Approximate values from a learned model for materials that may not exist (not simulated directly)

Calculations on Mg vacancy in Mg5Se4Te (Immm) (in the growth that favours it most) with ML-r2SCAN+rVV10 with HSE06 band edges (remark: further charges may be stable) yield a formation energy with Fermi level in mid gap of 0.2 eV.
With an ML model of the study of a defect (r2SCAN, against HSE06's band edges, with one trapped carrier's self-interaction removed), we obtain for interstitial H (H_i) in Ba3Bi4Br8I4Sr9 (No. 123) (remark: further charges may be stable) a defect's formation energy in mid-gap, under the growth that favours it of 1.0 eV.
Calculations on O vacancy in C17H16O3 (P21) (in the growth that favours it most) with ML-r2SCAN with HSE06 band edges (remark: further charges may be stable) yield a formation energy with Fermi level in mid gap of 1.1 eV.
With ML-r2SCAN+rVV10 with HSE06 band edges, we obtain for Mn substituting for In (MnIn) in AgInTe4Zn2 (No. 121) (in the growth that favours it most) (remark: further charges may be stable) a formation energy with Fermi level in mid gap of 0.1 eV.
With an ML model of the study of a defect (r2SCAN, against HSE06's band edges), we obtain for interstitial Zn (Zn_i) in magnesium zirconate (MgZrO3) (No. 161) (remark: further charges may be stable) a defect's formation energy in mid-gap, under the growth that favours it of 1.5 eV.
With ML-r2SCAN with HSE06 band edges, we obtain for interstitial O in Pb3O2Br2 (C2/m) (in the growth that favours it most) (remark: further charges may be stable) a formation energy with Fermi level in mid gap of 1.0 eV.
With ML-r2SCAN with HSE06 band edges, we obtain for a S-on-B antisite (SB) in B3Cl3S3 (No. 176) (in the growth that favours it most) (remark: further charges may be stable) a formation energy with Fermi level in mid gap of 2.5 eV.
Calculations on a vacancy on the Te sublattice (VTe) in AgGeInTe4 (No. 82) (in the growth that favours it most) with ML-r2SCAN+rVV10 with HSE06 band edges (remark: further charges may be stable) yield a formation energy with Fermi level in mid gap of 1.6 eV.
Calculations on B substituting for C (BC) in carbon dioxide (CO2) (No. 205) with an ML model of the study of a defect (r2SCAN+rVV10, against HSE06's band edges, with one trapped carrier's self-interaction removed) (remark: further charges may be stable) yield a defect's formation energy in mid-gap, under the growth that favours it of 3.4 eV.
With ML-r2SCAN+rVV10 with HSE06 band edges, we obtain for Cr substituting for Mg (CrMg) in AsMg6PSb2 (No. 14) (in the growth that favours it most) (remark: further charges may be stable) a formation energy with Fermi level in mid gap of 1.2 eV.
Calculations on a Sn-on-Ag antisite (SnAg) in Ag2MgS4Sn (No. 82) (in the growth that favours it most) with ML-r2SCAN with HSE06 band edges (remark: further charges may be stable) yield a formation energy with Fermi level in mid gap of 1.2 eV.
With ML-r2SCAN with HSE06 band edges, we obtain for Nb substituting for Mg (NbMg) in magnesium metastannate (MgSnO3) (No. 140) (in the growth that favours it most) (remark: further charges may be stable) a formation energy with Fermi level in mid gap of -0.9 eV.
Calculations on interstitial Al (Al_i) in As8Ga7In (No. 216) (in the growth that favours it most) with ML-r2SCAN with HSE06 band edges (remark: further charges may be stable) yield a formation energy with Fermi level in mid gap of 2.8 eV.
Calculations on interstitial K in K2PdF6 (Fm-3m) (in the growth that favours it most) with ML-r2SCAN with HSE06 band edges (remark: further charges may be stable) yield a formation energy with Fermi level in mid gap of 0.3 eV.
With ML-r2SCAN with HSE06 band edges, we obtain for a vacancy on the H sublattice (VH) in Ag2HO3P (No. 15) (in the growth that favours it most) (remark: further charges may be stable) a formation energy with Fermi level in mid gap of 1.1 eV.
With ML-r2SCAN with HSE06 band edges, we obtain for Cl on O's site in BaSrO2 (Pnma) (in the growth that favours it most) (remark: further charges may be stable) a formation energy with Fermi level in mid gap of 0.3 eV.
With an ML model of the study of a defect (r2SCAN, against HSE06's band edges), we obtain for Pt substituting for Cu (PtCu) in Cu6S8Se4Sn3Zn3 (No. 8) (remark: further charges may be stable) a defect's formation energy in mid-gap, under the growth that favours it of 2.2 eV.
With an ML model of the study of a defect (r2SCAN, against HSE06's band edges), we obtain for Pt on Ag's site in Ag2GeSeS2 (Cmc21) (remark: further charges may be stable) a defect's formation energy in mid-gap, under the growth that favours it of 1.7 eV.
Calculations on interstitial Se (Se_i) in Be3SSe2 (No. 9) (in the growth that favours it most) with ML-r2SCAN with HSE06 band edges (remark: further charges may be stable) yield a formation energy with Fermi level in mid gap of 4.1 eV.
Calculations on Li substituting for Sr (LiSr) in GeO5Sr3 (No. 130) (in the growth that favours it most) with ML-r2SCAN with HSE06 band edges (remark: further charges may be stable) yield a formation energy with Fermi level in mid gap of 0.3 eV.
With ML-r2SCAN with HSE06 band edges, we obtain for a vacancy on the Ga sublattice (VGa) in Al7As13BiGa7 (No. 146) (in the growth that favours it most) (remark: further charges may be stable) a formation energy with Fermi level in mid gap of 2.1 eV.
Calculations on O vacancy in ScOF (P4/nmm) (in the growth that favours it most) with ML-r2SCAN with HSE06 band edges (remark: further charges may be stable) yield a formation energy with Fermi level in mid gap of -1.4 eV.
With an ML model of the study of a defect (r2SCAN, against HSE06's band edges), we obtain for interstitial O (O_i) in Ga2HfO5 (No. 15) (remark: further charges may be stable) a defect's formation energy in mid-gap, under the growth that favours it of 3.0 eV.
With ML-r2SCAN+rVV10 with HSE06 band edges, we obtain for interstitial Te (Te_i) in BeMgTe2 (No. 122) (in the growth that favours it most) (remark: further charges may be stable) a formation energy with Fermi level in mid gap of 2.3 eV.